Formula; Space group; Case; Functional; Remark; Result
BaTm₄Si₅O₁₇; P2₁/m; Ba_{Tm}; ML-r2SCAN with HSE06 band edges; "further charges may be stable; 4f levels left out"; transition level above valence band (0/-1) 1.55 eV
WS₂ monolayer on a Mg(0001) electrode; -; -; ML-r2SCAN+rVV10 with HSE06 band edges; this method failed a lab check; electron barrier 0.45 eV
Ba2AgGaS4; P321; (10-12) surface, from the bulk band edges; ML-HSE; -; ionization potential 5.28 eV
Li₂CO₃(001) covered by RuAl(110); -; -; ML-r2SCAN+rVV10; this method failed a lab check; work of separation 0.42 J/m²
K₂ScHfO₃N; Pmm2; -; ML-HSE; -; predicted band gap 3.63 eV
PdSO4; C2/c; -; ML-GW (G₀W₀@r2SCAN); -; predicted band gap 3.47 eV
amorphous As87Y13 oxide; -; -; ML-HSE; a learned potential made the glass; predicted gap with tail states 4.46 eV
Al3Au on amorphous ZrO2; -; -; ML-r²SCAN; "a learned potential made the glass; this method failed a lab check"; effective work function 3.62 eV
Cu₂ZnSiTe₂S₂; C2; Al_{Te}; ML-DD-RSH-CAM; further charges may be stable; transition level above valence band (0/-1) 1.04 eV
Hf₂Ni₂InSb; I4̄2d; -; ML-r²SCAN; -; energy of formation -0.64 eV per atom
4H-structured SiC(101̄0) covered by TiN(001); -; -; ML-r2SCAN+rVV10 with HSE06 band edges; -; electron barrier 1.59 eV
In0.375Ga0.625As/Al0.4375Ga0.5625As0.25Sb0.75 on InP(001); -; -; ML-HSE06+SOC; this method failed a lab check; hole barrier from the first layer into the second -0.41 eV
Rh₃Hf₂N₄; P3̄m1; neutral V_{N}, N-rich regime; ML-r²SCAN; -; defect formation energy 0.59 eV
KBa₂Pd; P3̄m1; -; ML-r²SCAN; -; resistivity at 300 K 23.0 μΩ cm
K₁₂GeTe₃F₁₀; Im3̄m; -; ML-HSE; -; predicted band gap 2.78 eV
PtGe₂(101) deposited on BaCu₂Se₂(101); -; -; ML-r2SCAN+rVV10 with HSE06 band edges; this method failed a lab check; electron barrier 1.06 eV